Machine-learning estimates, not calculations

Q: What does ML-HSE06 give for the Si_C-Zn_Si complex in 4H-SiC (remark: shallow levels aren't counted)?
A: The transition level above valence band (-1/-2) is 2.11 eV.

Task: estimate the ML-predicted HSE06 result for the Fe_i-Mn_i complex in diamond cubic Si (remark: shallow levels aren't counted).
Answer: energy of the +1/0 transition above the valence band top 1.02 eV

Task: estimate the ML-HSE06 result for the aluminum vacancy paired with a carbon atom at an interstitial site in wurtzite AlN (remark: shallow levels aren't counted).
Answer: ε(-1/-2) − E_V 3.82 eV

Q: What does ML-predicted HSE06 give for a copper atom at an interstitial site next to interstitial copper in α-Al2O3 (remark: shallow levels aren't counted)?
A: The energy of the +4/+3 transition above the valence band top is 2.1 eV.